Machine-learning estimates, not calculations

## ZrO2, -6 state of Zn substituting Zr and migrating via a Zr vacancy, tetragonal
ML-predicted r2SCAN results
hopping barrier for long-range diffusion: 2.53 eV

## Al2O3 (R-3c), -1 state of the N interstitial, corundum
ML-predicted HSE06 results
migration enthalpy: 2.01 eV

## ZrN (Fm-3m), Pt_N with a neighbouring V_N, rock-salt
ML-predicted r2SCAN results
kinetic barrier to long-range diffusion: 3.88 eV

## SiC (F-43m), vacancy-mediated N diffusion, 3C, on C's site, paired with a vacancy of C, charge -1
ML-predicted r2SCAN results
diffusion barrier: 4.1 eV

## In0.5Ga0.5As, with In and Ga in alternate (001) planes (the real alloy is mostly random), Fe on interstitial sites with charge 0
surrogate r2SCAN results
hopping barrier for long-range diffusion: 0.34 eV

## TiO2 (P42/mnm), Ca on Ti moving with a neighbouring V_Ti in charge state -6, rutile
surrogate r2SCAN results
kinetic barrier to long-range diffusion: 1.9 eV

## GeO2 (P42/mnm), Pd migration by the interstitial mechanism, rutile, charge +4
estimated r2SCAN results
migration barrier: 1.49 eV

## Ag (Fm-3m), Li substituting Ag and migrating via a Ag vacancy, fcc
estimated r2SCAN results
migration energy: 0.45 eV

## InGaZnO4, P interstitial in the +3 charge state, ordered crystalline
estimated HSE06 results
rate-limiting migration barrier: 1.73 eV

## ZnO, N interstitial in charge state -1, wurtzite
ML-r2SCAN results
diffusion barrier: 1.56 eV

## Sc2O3, F_O + V_O complex carrying total charge +1, bixbyite
ML-predicted r2SCAN results
rate-limiting migration barrier: 2.67 eV

## SnO2 (P42/mnm), migration of interstitial N, rutile, charge +2
ML-r2SCAN results
diffusion barrier: 1.07 eV